* Ga2NbAs (#63): ML-r2SCAN+rVV10 heat of formation -0.34 eV atom⁻¹
* C9H13Cl2N3O (#2): ML-r2SCAN+rVV10 heat of formation -0.26 eV atom⁻¹
* Au4Pd3Sr2 (#69): ML-DFT (r2SCAN) heat of formation -0.61 eV atom⁻¹
* Ge5Si11 (#8): ML-r2SCANh heat of formation -0.02 eV atom⁻¹
* CeAs6Se4S4 (#225): ML-DFT (r2SCAN) heat of formation -0.38 eV atom⁻¹
* V2BaO6 (#21): ML-DFT (r2SCAN) heat of formation -2.85 eV atom⁻¹
* Sc2TiK3 (P4/mmm): ML-DFT (r2SCAN) heat of formation 0.21 eV atom⁻¹
* MgSrO2 (#5): ML-DFT (r2SCAN) heat of formation -2.84 eV atom⁻¹
* Ca2NiIn2 (P4mm): ML-DFT (r2SCAN) heat of formation -0.38 eV atom⁻¹
* Fr5IBr4 (#71): ML-r2SCAN+rVV10 heat of formation -1.90 eV atom⁻¹
* NaCuSi3N2O4 (C2/m): ML-DFT (r2SCAN) heat of formation -2.04 eV atom⁻¹
* CoLaMg2O5 (#33): ML-r2SCAN+U heat of formation -2.70 eV atom⁻¹